A fitted model's guesses for real and hypothetical materials (not calculations):

formula  method  remark  Φ_Bn [eV]
Ti3Sb on a c-BN (001) substrate  ML-r²SCAN with HSE06 band edges  this method failed a lab check  3.07
TiGa3 on a GaN (0001) substrate  ML-r²SCAN with HSE06 band edges  this method failed a lab check  0.56